Within ML-r2SCAN meta-GGA, Fr3(ScH3)4F3 in I-43d is found to have an ε∞ of 4.0.
InAl₂F₉ in P321 was studied in ML-HSE06 hybrid DFT, where its ε∞ equals 2.0.
Within ML-r²SCAN and HSE06, Zn₃TeSe₂ in Cc is found to have an ε∞ of 6.6.
Within ML-r²SCAN and HSE06, SrMn₂O₄(O₂)₂ in P1̄ is found to have an ε∞ of 3.9.
Within ML-HSE06 hybrid DFT, Sr₄Sc₃Al₃TeO₁₂ in P6₃ is found to have an ε∞ of 3.5.
Ba₃HfNb₂O₁₁ in I4/mcm was studied in ML-HSE06 hybrid DFT, where its ε∞ equals 4.1.
Within ML-PBE0, zircon-type tantalum borate is found to have an ε∞ of 4.4.
Within ML-r²SCAN+U and HSE06, Pa5W3O20 in P1 is found to have an ε∞ of 5.2.
Within ML-HSE06, on the structure from r²SCAN, RbLiIn2I2Br6 in R-3m is found to have an electronic contribution to the relative permittivity at the HSE06 level of 3.2.
Rb2V4O10(SeO3) in P1 was studied in ML-HSE06, on the structure from r²SCAN, where its electronic contribution to the relative permittivity at the HSE06 level equals 3.2.
Cs2TiCu2Ge2O10 in P2/c was studied in ML-HSE06 hybrid DFT, where its ε∞ equals 3.6.
Pb2IBrF2 in P4/nmm was studied in ML-r²SCANh, where its ε∞ equals 4.9.
LuAG in Ia3̄d was studied in ML-r2SCAN meta-GGA, where its ε∞ equals 3.4.
CdGaOsO₃N in P4̄m2 was studied in ML-r2SCAN meta-GGA, where its electronic dielectric permittivity εel (r2SCAN meta-GGA) equals 7.5.
CaWO4 in I41/a was studied in ML-r2SCAN meta-GGA, where its electronic dielectric permittivity εel (r2SCAN meta-GGA) equals 3.6.
Within ML-r2SCAN meta-GGA, Mg₃Zn₃PdO₈ in R3̄m is found to have an ε∞ of 4.4.
Within ML-r²SCAN+rVV10 and PBEsol+U, Ba₃MnUS₆ in R3̄c is found to have an ε∞ of 6.6.
Ti₁₁Zn₆O₂₈ in I4̄2m was studied in ML-r2SCAN meta-GGA, where its ε∞ equals 5.4.
Within ML-r2SCAN meta-GGA, P₃SI₃Zn₄ in C2/m is found to have an electronic dielectric permittivity εel (r2SCAN meta-GGA) of 6.2.
Within ML-r2SCAN meta-GGA, Nb₃SeI₃Cl₄ in P321 is found to have an electronic dielectric permittivity εel (r2SCAN meta-GGA) of 6.6.
Within ML-r2SCAN meta-GGA, La₃ScO₆ in R3̄ is found to have an ε∞ of 4.1.
K₃HfAsSi₃O₁₂ in P2₁/c was studied in ML-HSE06 hybrid DFT, where its ε∞ equals 2.6.
zincblende calcium telluride was studied in ML-HSE06 hybrid DFT, where its ε∞ equals 3.8.
Within ML-HSE06 hybrid DFT, SrZn₃O₄ in P6̄2c is found to have an ε∞ of 3.6.